Neural-network predictions for known or invented materials (not first-principles results).

[ML-r2SCAN with HSE06 band edges] scandium oxysulfide (P6₃/mmc), nitrogen dopant on an oxygen site (NO) (remark: further charges may be stable): trap level Et − Ev (0/-) = 0.3 eV
[ML-HSE06] indium phosphide (F4̄3m), magnesium dopant on an indium site (MgIn) (remark: further charges may be stable): trap level Et − Ev (0/-) = 0.0 eV
[ML-r2SCAN with HSE06 band edges] barium calcium carbonate (R3̄c), native oxygen interstitial (Oᵢ) (remark: further charges may be stable): trap level Et − Ev (0/-) = 2.3 eV
[ML-HSE06] SrV2O6 (Pbcn), Li on Sr's site (remark: further charges may be stable): trap level Et − Ev (0/-) = 0.9 eV
[ML-HSE06] silica (I4̄2d), nitrogen dopant on an oxygen site (NO) (remark: further charges may be stable): trap level Et − Ev (0/-) = 3.9 eV
[ML-r2SCAN with HSE06 band edges] sodium ferrite (I4̄2d), sodium vacancy defect (VNa) (remark: further charges may be stable): trap level Et − Ev (0/-) = 1.2 eV
[ML-r2SCAN with HSE06 band edges] GeO₆Se₂ (P2₁/c), fluorine dopant on an oxygen site (FO) (remark: further charges may be stable): trap level Et − Ev (0/-) = 4.2 eV
[ML-HSE06] Ca4Al2Si2O11 (C2), Fe on Ca's site (remark: further charges may be stable): trap level Et − Ev (0/-) = 4.9 eV
[ML-r2SCAN+rVV10 with HSE06 band edges] Ba2MgAs2 (Cmc21), K on Ba's site (remark: further charges may be stable): trap level Et − Ev (0/-) = 0.0 eV
[ML-DD-RSH-CAM] AsO₄Sb (P2₁/m), rhodium dopant on an antimony site (RhSb) (remark: further charges may be stable): trap level Et − Ev (0/-) = 3.0 eV
[ML-r2SCAN with HSE06 band edges] lanthanum indium oxide La₄In₂O₉ (P2₁/c), magnesium dopant on a lanthanum site (MgLa) (remark: further charges may be stable): trap level Et − Ev (0/-) = 1.1 eV
[ML-r2SCAN with HSE06 band edges] zinc indium gallium oxide Zn₂InGaO₅ (Cm), zinc-on-indium antisite defect (ZnIn) (remark: further charges may be stable): trap level Et − Ev (0/-) = 1.1 eV
[ML-r2SCAN with HSE06 band edges] yttrium disilicate (C2/m), zirconium dopant on an yttrium site (ZrY) (remark: further charges may be stable): trap level Et − Ev (0/-) = 6.4 eV
[ML-HSE06] AuGaS2 (I-42d), Au on S's site (remark: further charges may be stable): trap level Et − Ev (0/-) = 1.0 eV
[ML-r2SCAN with HSE06 band edges] Sc2GaAu3N6 (Imm2), interstitial Sc (remark: further charges may be stable): trap level Et − Ev (0/-) = 1.5 eV
[ML-HSE06] yttrium gallium telluride Y₃GaTe₆ (Cmc2₁), gallium-on-tellurium antisite defect (GaTe) (remark: further charges may be stable): trap level Et − Ev (0/-) = 1.1 eV